Neural-network predictions for possibly hypothetical materials

When Ba2YMg6Pd2Rh3 (P3m1) is calculated with ML-DFT-r2SCAN, the shear modulus is 23 GPa.
We ran ML-DFT-r2SCAN on cubic iridium mononitride (IrN) (No. 205) and found that its mean linear thermal expansion at 300 K is 4 ppm/K.
When the (201̄) monoclinic Pd₄AuBi surface (No. 12) is calculated with ML-DFT-r2SCAN, the surface energy is 1.1 J/m².
We ran ML-r²SCAN and r²SCAN+rVV10 on hexagonal YZrAsS₅ (No. 186) and found that its static permittivity is 20.
When a-Bi₂O₃-PbO (molar ratio 60:40) is calculated with ML-r²SCAN+rVV10 (remark: a learned potential made the glass), the density is 8.2 g/cm³.
We ran ML-r²SCAN+rVV10 on an Os(0001) coating on YVO₄(100) (zircon structure) (remark: this method failed a lab check) and found that its work of separation is 1.0 J/m².
We ran ML-r²SCAN with HSE06 band edges on Nb3Sn on Ge(110) (remark: this method failed a lab check) and found that its electron barrier is 0.5 eV.
When tetragonal In₈TcAs₇S₁₆N₁₆ (No. 82) is calculated with ML-r²SCAN+rVV10 (remark: without LO-TO splitting), the top optical phonon is 1156 cm⁻¹.
We ran ML-DFT-HSE06 on the (121) surface of InScS3 (Pnma) (from the bulk band edges) and found that its ionization potential is 7.0 eV.
When hexagonal PrIn₂H₃S₆ (No. 187) (at T = 300 K) is calculated with ML-r²SCAN+rVV10, the isotopically pure lattice thermal conductivity is 2.8 W/(m K).
When trigonal Ca₃Al₃SbV₂O₁₄ (No. 150) is calculated with ML-DFT-r2SCAN (remark: without LO-TO splitting), the top optical phonon is 900 cm⁻¹.
When hexagonal CsCoH₃ (No. 194) is calculated with ML-DFT-r2SCAN, the energy of formation is -0.2 eV per atom.
When the (010) orthorhombic CsTaB₂O₆ surface (No. 31) is calculated with ML-DFT-r2SCAN, the ionization potential is 5.9 eV.
When a substitutional Zn impurity at the Ti site in orthorhombic Ag₂Ti(TeO₃)₂F₂ (No. 64) is calculated with ML-r²SCAN with HSE06 band edges (remark: further charges may be stable), the transition level above valence band (0/-1) is 0.7 eV.
We ran ML-DFT-r2SCAN on Ga and Zr on each other's sites in Ga2ZrO5 (Pnma) (charge: 0) and found that its energy to exchange two nearby atoms is 1.3 eV.
We ran ML-DFT-HSE06 on triclinic Y₇Fe₃Te₁₂ (No. 1) and found that its predicted band gap is 0.6 eV.
We ran ML-r²SCAN+U on the (100) surface of Mg3CuNi4(SO4)8 (P-1) and found that its ionization potential is 7.9 eV.
We ran ML-DFT-r2SCAN on rhombohedral ScNb₂C₂ (No. 166) and found that its predicted band gap is 0.0 eV.
When Ge3Cu2Zn3 (P-62m) is calculated with ML-DFT-r2SCAN, the plasma frequency is 6.2 eV.
When amorphous Ti60Ca25Si15 oxide is calculated with ML-DFT-r2SCAN (remark: a learned potential made the glass), the formation energy is -3.1 eV/atom.
When one nickel and one lead atom with their lattice sites swapped in orthorhombic Ni₂VPb (No. 65) (charge: 0) is calculated with ML-DFT-r2SCAN, the energy to exchange two nearby atoms is 1.8 eV.
We ran ML-r²SCAN+rVV10 on monoclinic Sc₂OCl₃ (No. 12) and found that its mean electron mass is 5 electron masses.
When the interface of GaAsSb (Sb content 43.75%) with ZnSe, strained to GaAs (001) is calculated with ML-HSE06 + spin-orbit coupling (remark: this method failed a lab check), the hole barrier from the first layer into the second is 1.5 eV.
When orthorhombic Rb₂NaTiCl₆ (No. 71) is calculated with ML-r²SCAN+U+rVV10, the mean electron mass is 5 electron masses.